Values estimated by a neural network for possibly hypothetical materials

NaIn4CuAg2S8 (space group I-42m), temperature: 300 by ML-r2SCAN => isotopically pure average lattice thermal conductivity at 300 K (r2SCAN, BTE) 1.47 W/(m K)
magnesium indium oxide (space group Fd-3m, No. 227), In_Mg–Mg_In double antisite, charge: 0 by ML-r2SCAN => formation energy of a pair of neighbouring anti-site defects 0.61 eV
SnTi2Cl6 (space group C2/m) by ML-r2SCAN+U+rVV10 => CBM effective mass 3.1 m_e
CaY<sub>2</sub>In (space group P4/mmm, No. 123) by ML-r2SCAN => r2SCAN plasma frequency 2.41 eV
Ni<sub>5</sub>Al<sub>4</sub>Se (space group I4/mmm, No. 139), (001) face by an ML model of the study of adsorption in HSE06+D4 (starting from r2SCAN's structures) => E<sub>ads</sub>(H) from HSE06+D4 0.13 eV
PbGa<sub>2</sub>Te<sub>4</sub> (space group I422, No. 97) by ML-r2SCAN+rVV10 => predicted bandgap 0.84 eV
Bi<sub>2</sub>Se<sub>3</sub> monolayer/Ta(110) by ML-r2SCAN+rVV10 => rigid work of separation 5.49 J/m^2
CaBi<sub>2</sub>O<sub>4</sub> (space group C2/m, No. 12), (100) face by ML-r2SCAN+rVV10 => IP 4.79 eV
AgGaAl<sub>4</sub>Se<sub>8</sub> (space group C2, No. 5) by ML-r2SCAN and r2SCAN+rVV10 => electronic contribution to the dielectric constant 5.99
Ca<sub>3</sub>La<sub>2</sub>RuO<sub>7</sub> (space group P2<sub>1</sub>/m, No. 11), neutral vacancy on the oxygen sublattice (VO), oxygen chemical potential at its upper limit by ML-r2SCAN => formation energy 5.13 eV
Co<sub>3</sub>CrSe<sub>4</sub> (space group P-43m, No. 215) by ML-r2SCAN => static dielectric constant κ 10.3
Mg<sub>0.375</sub>Cd<sub>0.625</sub>Te/Mg<sub>0.875</sub>Hg<sub>0.125</sub>Te heterojunction, (001) orientation, at the in-plane lattice constant of CdTe by ML-HSE06 + spin-orbit coupling (remark: this method failed a lab check) => E<sub>v</sub>(Cd<sub>0.625</sub>Mg<sub>0.375</sub>Te) - E<sub>v</sub>(Hg<sub>0.125</sub>Mg<sub>0.875</sub>Te) 0.25 eV
Na<sub>3</sub>Cu<sub>2</sub>Se<sub>5</sub>S (space group P31c, No. 159) by ML-r2SCAN+rVV10 => E<sub>f</sub> -0.58 eV per atom
La<sub>2</sub>Y<sub>3</sub>B<sub>20</sub> (space group P3m1, No. 156) by ML-r2SCAN => r2SCAN plasma frequency 3.95 eV
AlRhO<sub>3</sub> (space group R3c, No. 161) by ML-r2SCAN, without spin-orbit coupling, over all directions => CBM effective mass 2.26 m_e
ZnGa<sub>6</sub>SnP<sub>8</sub> (space group R3, No. 146) by ML-r2SCAN => electronic contribution to the dielectric constant 9.6